{"compound": "Na6LaAs3", "space_group": "P212121", "method": "ML-DFT-r2SCAN", "mean lattice thermal conductivity with one isotope of each element at 300 K by the Boltzmann equation in r2SCAN [W/(m K)]": 0.75}
{"compound": "ordered Mg0.75Cd0.25Sb2", "space_group": "C222", "system": "temperature: 300", "method": "ML-r²SCAN+rVV10", "mean lattice thermal conductivity with one isotope of each element at 300 K by the Boltzmann equation in r2SCAN [W/(m K)]": 2.11}